At the ML-r²SCAN level, Mo2 Nb2 Si3 (No. 62) shows an intraband plasma frequency of 3.28 eV.
At the ML-r²SCAN level, Ag1 Co2 Tb2 (No. 71) shows a shear modulus μ of 28.7 GPa.
At the ML-r²SCAN with hybrid band edges level, Si3Ge with an a-Hf0.6Ca0.4O1.6 overlayer (remark: a learned potential made the glass; this method failed a lab check) shows a conduction-edge offset (insulator minus the semiconductor) of 1.98 eV.
At the ML-r²SCAN level, Ge1 Si64 (No. 215) (at 300 K) shows a lattice thermal conductivity κ_l in the absence of isotopic disorder of 12.1 W m⁻¹ K⁻¹.
According to an ML model of a learned potential, germanium lanthanum aluminum oxynitride glass (La/(Ge+La+Al) = 0.18, Al/(Ge+La+Al) = 0.03, N/(N+O) = 0.31) has a mass density ρ_m of 4.50 g/cm3.
According to ML-r²SCAN with HSE06 band edges, Be on Ga's site in GaN (P63mc) (remark: further charges may be stable) has a (−1/0) level relative to the valence band maximum of 0.41 eV.
According to ML-RPBE, the (110) facet of Al1 Mg1 Rh2 (No. 225) has a DFT-RPBE adsorption energy E_ads of H of -0.59 eV.
At the ML-r²SCAN+rVV10 level, LaPb3(110) grown on PrPt2(111) (remark: this method failed a lab check) shows a separation work of 2.34 J m-2.